Estimates, from a fitted model

# ML-estimated bandgap [eV]; ML-estimated α_L [×10⁻⁶ K⁻¹]; ML-estimated formation enthalpy [eV/atom]
As₂CuSSe₃ = 1.16 16 -0.19
Li0.5Zn0.5Ge0.34Ga1.66N3 = 3.05 6.3 -0.57
BeIn₂Te₄ = 1.51 9 -0.41
Co₀.₂Pb₁.₈Bi₂Se₅ = 0.45 16 -0.38
Cl₁₁Eu₃K₂Rb₃ = 3.37 28 -2.49
Cd₁.₈FNTi₀.₂ = 2.42 13 -0.98
MoV₂O₅.₆Se₁.₄ = 1.18 12 -1.95
CuSe₂Y = 1.84 12 -1.41
Cl₃Co₅O₁₀S₂ = 3.62 14 -1.41
Sb2NiMoO7 = 2.47 11 -1.60
BBi₂₄O₄₁ = 3.01 14 -1.29
Co₂Se₄Si = 1.03 13 -0.46
Na2Dy2Zr3O10 = 5.06 9 -3.49
CsGeS₅Ta = 1.86 18 -1.00
K₄LiNb₃O₁₂ = 4.28 29 -2.46
Cl₆MnNa₂ = 2.02 35 -1.51
Mn₁.₈Ni₀.₂GeO₄ = 3.70 8 -2.02
Na₁.₉Cu₀.₁S = 2.51 29 -1.19
Cu₇GeITe₅ = 0.94 14 -0.17
La₃Mg₀.₅Si₀.₅Ge₀.₅S₇ (P6₃, hexagonal) = 2.75 11 -1.95
RbSe₅TeY = 1.45 21 -1.00
NaIn₀.₈₆Fe₀.₁₄O₂ = 2.87 15 -1.87
Na₂Si₀.₈Au₀.₂As = 1.26 26 -0.40
Sr₁.₇Ba₀.₃Nb₂O₇ = 3.82 11 -3.18